Q: What does ML-HSE06 + spin-orbit coupling give for GeSn (12.5% Sn)/Si₀.₄₆₈₇₅Ge₀.₄₃₇₅Sn₀.₀₉₃₇₅ (substrate: Ge(001)) (remark: this method failed a lab check)?
A: The conduction band discontinuity ΔE_c (positive if higher in the second layer) is -0.1 eV.

Q: What does ML-HSE06 + spin-orbit coupling give for In0.1875Al0.8125As/Zn0.5Cd0.5S on AlAs(001) (remark: this method failed a lab check)?
A: The conduction band discontinuity ΔE_c (positive if higher in the second layer) is -0.5 eV.

Task: estimate the ML-HSE06 + spin-orbit coupling result for ZnCdSe (37.5% Zn)/Al₀.₃₇₅Ga₀.₆₂₅As₀.₀₆₂₅Sb₀.₉₃₇₅ (substrate: GaSb(001)) (remark: this method failed a lab check).
Answer: conduction band discontinuity ΔE_c (positive if higher in the second layer) 0.8 eV

Task: estimate the ML-HSE06 + spin-orbit coupling result for Al₀.₉₃₇₅Ga₀.₀₆₂₅As₀.₇₅P₀.₂₅/AlGaAs (68.75% Al) (substrate: GaAs(001)) (remark: this method failed a lab check).
Answer: conduction band discontinuity ΔE_c (positive if higher in the second layer) 0.3 eV

Task: estimate the ML-HSE06 + spin-orbit coupling result for Zn0.5Cd0.5Se/In0.25Ga0.75As0.5Sb0.5 on In0.0625Ga0.9375As(001) (remark: this method failed a lab check).
Answer: conduction band discontinuity ΔE_c (positive if higher in the second layer) 0.3 eV

Task: estimate the ML-HSE06 + spin-orbit coupling result for GaAsSb (50% Sb)/In₀.₁₈₇₅Al₀.₈₁₂₅As₀.₆₈₇₅Sb₀.₃₁₂₅ (substrate: In₀.₃₇₅Al₀.₆₂₅As(001)) (remark: this method failed a lab check).
Answer: conduction band discontinuity ΔE_c (positive if higher in the second layer) 0.3 eV

Task: estimate the ML-HSE06 + spin-orbit coupling result for In₀.₃₁₂₅Al₀.₂₅Ga₀.₄₃₇₅P/InGaAs (18.75% In) (substrate: GaAs(001)) (remark: this method failed a lab check).
Answer: conduction band discontinuity ΔE_c (positive if higher in the second layer) -0.4 eV

Q: What does ML-HSE06 + spin-orbit coupling give for Zn0.0625Cd0.9375Te/Zn0.3125Mg0.6875Te on CdTe(001) (remark: this method failed a lab check)?
A: The conduction band discontinuity ΔE_c (positive if higher in the second layer) is 0.7 eV.

Task: estimate the ML-HSE06 + spin-orbit coupling result for CdMgS (12.5% Cd)/GaP (substrate: GaAs(110)) (remark: this method failed a lab check).
Answer: conduction band discontinuity ΔE_c (positive if higher in the second layer) -0.2 eV

Task: estimate the ML-HSE06 + spin-orbit coupling result for AlGaSb (18.75% Al)/AlGaSb (68.75% Al) (substrate: InAs₀.₉₃₇₅Sb₀.₀₆₂₅(110)) (remark: this method failed a lab check).
Answer: conduction band discontinuity ΔE_c (positive if higher in the second layer) 0.3 eV

Task: estimate the ML-HSE06 + spin-orbit coupling result for InGaAs (81.25% In)/HgZnSe (50% Hg) (substrate: InAs(001)) (remark: this method failed a lab check).
Answer: conduction band discontinuity ΔE_c (positive if higher in the second layer) 0.0 eV

Task: estimate the ML-HSE06 + spin-orbit coupling result for GaAsP (12.5% P)/InGaP (56.25% In) (substrate: GaAs(001)) (remark: this method failed a lab check).
Answer: conduction band discontinuity ΔE_c (positive if higher in the second layer) 0.0 eV

Task: estimate the ML-HSE06 + spin-orbit coupling result for AlP/AlGaAs (12.5% Al) (substrate: GaP(110)) (remark: this method failed a lab check).
Answer: conduction band discontinuity ΔE_c (positive if higher in the second layer) 0.4 eV

Task: estimate the ML-HSE06 + spin-orbit coupling result for AlGaP (50% Al)/In₀.₃₁₂₅Al₀.₆₂₅Ga₀.₀₆₂₅As (substrate: GaP(001)) (remark: this method failed a lab check).
Answer: conduction band discontinuity ΔE_c (positive if higher in the second layer) -0.1 eV

Task: estimate the ML-HSE06 + spin-orbit coupling result for InGaN (18.75% In)/AlGaN (6.25% Al) (substrate: GaN(10−10)) (remark: this method failed a lab check).
Answer: conduction band discontinuity ΔE_c (positive if higher in the second layer) 0.5 eV

Task: estimate the ML-HSE06 + spin-orbit coupling result for InGaP (56.25% In)/AlAsP (68.75% P) (substrate: GaAs(001)) (remark: this method failed a lab check).
Answer: conduction band discontinuity ΔE_c (positive if higher in the second layer) -0.3 eV